Predictions of a model fitted to DFT for materials that may not exist (not simulated directly).

trigonal HfS2(0001)/rhombohedral AgScO2(01-12) heterojunction
functional: ML-r2SCAN+rVV10 with HSE06 band edges
VBM of HfS2 relative to AgScO2: -0.66 eV

Co1 Fe7 Ga8 Mn8 in No. 216
functional: ML-r²SCAN
G: 47.3 GPa